Estimated by a model fitted to DFT

formula; functional; remark; work of separation [J/m²]
CuAl₂(211)/NbRu(111) stack; estimated r2SCAN+rVV10; -; 4.33
KI(100)/AgCl(100) stack; estimated r2SCAN+rVV10; -; 0.38
Ti₃AlC(100)/Pd(110) stack; estimated r2SCAN+rVV10; -; 4.62
ErMg(100)/InPO₄(010) stack; estimated r2SCAN+rVV10; this method failed a lab check: work of separation; 3.7